Surrogate-model predictions for known or invented materials.

the hexagonal C(0001)/CaNb2O6(100) interface was studied in ML-r2SCAN+rVV10 with HSE06 band edges (remark: this method failed a lab check), where its electron barrier equals 4.26 eV.

ZrGe2Sb2Te5 (space group Immm) was studied in ML-r2SCAN meta-GGA, where its estimated band gap equals 0.00 eV.

tetragonal Al2MnNd2SrO9 (space group P4/nmm) was studied in ML-HSE06 hybrid DFT (remark: 4f levels left out), where its estimated band gap equals 3.13 eV.

Within ML-r2SCAN meta-GGA, trigonal Cr2Zr5BaB2Sb3 (space group P-3) is found to have a shear modulus of 57 GPa.

Within ML-r2SCAN, quasi-harmonic to first order, tetragonal SeCrC2 (space group P4/mmm) is found to have a mean linear thermal expansion at 300 K by r2SCAN of 10.9 10⁻⁶/K.

Within ML-r2SCANh, monoclinic WMn2N3 (space group Cm) is found to have a static permittivity of 17.8.

Within ML-r2SCAN+rVV10 with HSE06 band edges, the InP(110)/BaMoO4(101) heterojunction is found to have a valence offset (film less substrate) of 2.96 eV.

As on Sb's site in Nb2Ir2GaSb (space group I-42d) (in the growth that favours it most) was studied in ML-r2SCAN with HSE06 band edges (remark: further charges may be stable), where its formation energy with Fermi level in mid gap equals 0.16 eV.

Within ML-r2SCAN+rVV10, BaZrO3(100)/GdVO4(100) (remark: this method failed a lab check) is found to have a work of separation of 1.10 J/m².

hexagonal YHSe (space group P-6m2) was studied in ML-HSE06 hybrid DFT, where its electronic permittivity equals 7.48.

Al2O3-Nb2O5-Ga2O3 glass (molar ratio 40:37:23) was studied in ML-r2SCAN+rVV10 (remark: a learned potential made the glass), where its Young's modulus equals 103 GPa.

K solute in Ag at 500 K was studied in ML-r2SCAN meta-GGA, where its free energy of segregation to grain boundaries equals -0.86 eV.

Within ML-r2SCAN+rVV10, SiO2-La2O3-B2O3 glass (molar ratio 74.2:14.5:11.3) (remark: a learned potential made the glass) is found to have a density of 3.36 g/cm³.

Within ML-r2SCAN meta-GGA, the a-SiO2/a-HfO2 interface with Cs–Mo oxide interlayer (cation ratio 50:50) (remark: a learned potential made the glass; this method failed a lab check; the HfO2 is largely crystalline) is found to have a threshold shift of -1.286 V.

Within ML-r2SCAN+rVV10 with HSE06 band edges, the Th3P4(110)/ScAl3N4(010) [wurtzite (11-20)] heterojunction is found to have a valence offset (film less substrate) of 2.05 eV.

Sc2O3-doped SiO2 glass (13 mol% Sc2O3) was studied in an ML model of a learned potential, where its density equals 2.44 g/cm³.